Estimates for ideal, clean interfaces

| Compound | Functional | Work of separation [J/m2] |
|---|---|---|
| Fm-3m CaO(100) on Cmc21 Rb2Se3(010) | ML-r²SCAN+rVV10 | 0.41 |
| cubic LaSb(100) on β-Mn-type Mo3Al2C(100) | ML-r²SCAN+rVV10 | 2.28 |
| cubic MgPd(110) on CaCu5-type ThIr5(11-21) | ML-r²SCAN+rVV10 | 3.15 |
| P-3m1 Sc2C(0001) on Pm-3n V3Si(111) | ML-r²SCAN+rVV10 | 3.09 |